Gd4VO4Se3 (Cmc21) was studied in ML-DFT (r2SCAN), where its predicted energy band gap equals 1.22 eV.
Within ML-r2SCAN+rVV10, Na3Pb2NpSe6 (C2/m) is found to have a formation energy from the elements of -1.15 eV per atom.
Within an ML model of a dielectric-dependent hybrid+SOC, PbTi0.75Hf0.25O3/LaIn0.5Al0.5O3, coherently strained to (001)-oriented La0.5Bi0.5AlO3 (remark: this method failed a lab check) is found to have a barrier height for electrons going from PbHf0.25Ti0.75O3 to LaAl0.5In0.5O3 of 2.76 eV.
A (010)-oriented surface of Rb2LiAsO4 (Cmc21) was studied in ML-r2SCAN+rVV10, where its E_vac − E_VBM equals 4.41 eV.
Sr3Y4Mg8In15 (P-1) was studied in ML-DFT (r2SCAN), where its plasma frequency equals 3.08 eV.
Within ML-r2SCAN+U, Sc2WO6 (C2/c) is found to have a formation energy from the elements of -3.18 eV per atom.
Within ML-DFT (r2SCAN), AlGaN2(10-10) covered by TiNi2Ga is found to have an interface energy per unit area of 1.02 J/m2.
Sb2Te2Se3S3 (P-1) was studied in ML-DFT (r2SCAN) (remark: without LO-TO splitting), where its highest optical phonon frequency at Γ equals 317 cm-1.
Within ML-r2SCAN+rVV10 with HSE06 band edges, NbSe2/1L-MoSSe (S side down) (remark: this method failed a lab check) is found to have an Ec − EF at the interface of 1.18 eV.
CuBeTiO4 (R-3) was studied in ML-DFT (r2SCAN), where its shear modulus equals 49 GPa.
NaPbScS3 (P21/m) was studied in ML-r2SCAN+rVV10, where its effective mass of electrons equals 0.85 m_0.
Within ML-r2SCAN+rVV10 with HSE06 band edges, ZrC(100)/1L-MoSi2N4 (remark: this method failed a lab check) is found to have an Ec − EF at the interface of 0.18 eV.
glassy Hf0.61Y0.39O1.805 was studied in ML-r2SCAN+rVV10 (remark: a learned potential made the glass), where its volumetric mass density equals 7.88 g/cm³.
Within an ML model of a dielectric-dependent hybrid+SOC, Ba0.5Pb0.5Ti0.75Ge0.25O3/K0.5Na0.5Ta0.75Nb0.25O3 on BiAl0.25Sc0.75O3(001) (remark: this method failed a lab check) is found to have a barrier height for holes going from Ba0.5Pb0.5Ti0.75Ge0.25O3 to K0.5Na0.5Ta0.75Nb0.25O3 of 0.87 eV.
Hf2TcB2 (P4/mbm) was studied in ML-DFT (r2SCAN), where its shear modulus equals 177 GPa.
Within ML-r2SCAN+rVV10, a (20-1)-oriented surface of Ta2PtSe6 (Cc) is found to have a surface energy σ of 0.20 J/m2.
BaEuY2O5 (P4/mmm) was studied in ML-r2SCAN+U, where its formation energy from the elements equals -3.52 eV per atom.
CuClBeS4 (P4122) was studied in ML-hybrid DFT (HSE06), where its predicted energy band gap equals 2.16 eV.
AlP0.75As0.25/Ge, coherently strained to (110)-oriented GaAs was studied in ML-HSE06+SOC (remark: this method failed a lab check), where its barrier height for electrons going from AlAs0.25P0.75 to Ge equals 0.22 eV.
Al on the Zn site in CsHoZnTe3 (Cmcm) (at the allowed chemical potentials that minimize its formation energy) was studied in ML-r2SCAN+rVV10 with HSE06 band edges (remark: further charges may be stable), where its formation energy for EF in the middle of the band gap equals 0.18 eV.
A vacant O site in Mg4Ta2O9 (P-3c1) (at the allowed chemical potentials that minimize its formation energy) was studied in ML-r2SCAN with HSE06 band edges (remark: further charges may be stable), where its formation energy for EF in the middle of the band gap equals 0.71 eV.
Within ML-r2SCAN+rVV10, Pd(111)/1L-TiS3 is found to have an unrelaxed W_sep of 1.71 J/m2.
MnAu8Zn2 (C2/m) was studied in ML-DFT (r2SCAN), where its formation energy from the elements equals -0.16 eV per atom.
Ca10NbV6TeO28 (P-1) (calculated at 300 K) was studied in ML-r2SCAN+U, where its κ_lat without phonon-isotope scattering equals 1.94 W/mK.